Surrogate-model predictions

According to estimated DFT-r2SCAN, Sn migration by the interstitial mechanism in YOF (R-3m) (rhombohedral, charge +4) has a migration barrier of 2.66 eV.
At the ML-DFT-HSE06 level, the C-Li pair (C_O–Li_In) in bixbyite diindium trioxide (remark: shallow levels aren't counted) shows a (4+/2+) level relative to the valence band maximum of 1.87 eV.
According to ML-predicted DFT-HSE06, the C-Cl pair (C_Al–Cl_i) in α-aluminum(III) oxide (remark: shallow levels aren't counted) has a (3+/2+) level relative to the valence band maximum of 0.08 eV.
At the ML-DFT-r2SCAN level, Si-vacancy-assisted migration of Si-site Na in carborundum (P6_3mc, no. 186) (4H, charge state +1) shows a migration barrier of 4.96 eV.
According to ML-predicted DFT-r2SCAN, Mn_i diffusion in scandium sesquioxide (Ia-3, no. 206) (bixbyite, charge state +2) has a migration barrier of 1.12 eV.
According to estimated DFT-HSE06, the In-Ta pair (In_Ga–Ta_Ga) in alpha-gallium mononitride has an E_bind (> 0 is attractive) for In_Ga (q = 0) + Ta_Ga (q = 0) ⇌ (In_Ga-Ta_Ga) (q = 0) of 0.1 eV.
According to estimated DFT-HSE06, the C-Nb pair (C_Si–Nb_Si) in α-quartz silicon(IV) oxide (P3_221, no. 154) (remark: shallow levels aren't counted) has a (1+/0) level relative to the valence band maximum of 4.23 eV.
At the surrogate DFT-HSE06 level, the complex formed by Cl replacing O and vanadium at an interstitial site in β-gallium sesquioxide (C2/m, no. 12) shows an E_bind (> 0 is attractive) for Cl_O (q = +1) + vanadium_i (q = +3) ⇌ (Cl_O-vanadium_i) (q = +4) of -1.12 eV.
At the estimated DFT-HSE06 level, the La-As pair (La_Ga–As_i) in ZB gallium monoarsenide shows an E_bind (> 0 is attractive) for E_F = E_v + E_g/2 of 0.28 eV.
At the estimated DFT-r2SCAN level, Ge_i diffusion in zirconium(IV) silicate (I4_1/amd, no. 141) (zircon-type, charge state +4) shows a migration barrier of 0.99 eV.
At the estimated DFT-HSE06 level, the F-Fe pair (F_O–Fe_Hf) in monoclinic hafnium(IV) oxide (remark: shallow levels aren't counted) shows a (2+/1+) level relative to the valence band maximum of 0.42 eV.
At the ML-estimated DFT-HSE06 level, the Si-Sn pair (Si_Al–Sn_Al) in w-aluminium nitride shows an E_bind (> 0 is attractive) for Si_Al (q = +1) + Sn_Al (q = -1) ⇌ (Si_Al-Sn_Al) (q = 0) of 0.81 eV.